Neural-network predictions for known or invented materials:

Formula	Symmetry	Theory	Remark	Highest optical phonon frequency at Γ [cm-1]
Pb4TiGe3O12	R3m	ML-r²SCAN	without LO-TO splitting	795